Surrogate-model predictions for known or invented materials (not calculations).

1. (101) Bi4Tl5S9 surface (space group I4/mmm): ML-r²SCAN+rVV10 work function 4.6 eV
2. (10-10) Sr3Si5 surface (space group P-62m): ML-DFT (PBEsol) work function 3.1 eV